Surrogate-model predictions

surrogate r2SCAN+rVV10 gives the cubic RbMnF3(100)/tetragonal LaOF(100) interface a work of separation of 1 J/m².